# Learned estimates of DFT results

According to ML-r2SCAN+rVV10 and r2SCAN, monoclinic Na₂SnSe₃ (space group Cc) has an absolute hydrostatic piezoelectric constant dh of 2.66 pC/N.
At the ML-r2SCAN+rVV10 and r2SCAN level, tetragonal Ba₄Sb₂Te (space group I4̄2d) shows an absolute hydrostatic piezoelectric constant dh of 0.00 pC/N.
According to ML-r2SCAN meta-GGA, orthorhombic AsOF₃ (space group P2₁2₁2₁) has an absolute hydrostatic piezoelectric constant dh of 0.00 pC/N.
According to ML-r2SCAN+U and HSE06, CaLaCdNbO6 (space group Pc) has an absolute hydrostatic piezoelectric constant dh of 2.06 pC/N.
According to ML-r2SCAN meta-GGA, SrScPO (space group P63mc) has an absolute hydrostatic piezoelectric constant dh of 2.00 pC/N.
According to ML-r2SCAN meta-GGA, MgRhRe (space group F-43m) has an absolute hydrostatic piezoelectric constant dh of 0.00 pC/N.
According to ML-r2SCAN+rVV10 and r2SCAN, BaAg2SiSeS3 (space group P1) has an absolute hydrostatic piezoelectric constant dh of 1.74 pC/N.
According to ML-r2SCAN+rVV10 and r2SCAN, rhombohedral BeCd₄Se₅ (space group R3m) has an absolute hydrostatic piezoelectric constant dh of 0.37 pC/N.